Compound, Theory, Remark, Work of separation per unit area [J/m²]
Pnma SrTa2O6(100) on Pm-3n Mo3Ge(110), ML-r2SCAN+rVV10, this method failed a lab check, 1.9
"cubic ThO2(111) with a tetragonal Y2BiO2(001) overlayer, lattice match 3", ML-r2SCAN+rVV10, this method failed a lab check, 1.2
I41/amd Sn(100) on Pnma NdGaO3(001), ML-r2SCAN+rVV10, this method failed a lab check, 0.8
rhombohedral BiAlO3(11-20) with a cubic SnTe(100) overlayer, ML-r2SCAN+rVV10, this method failed a lab check, 0.7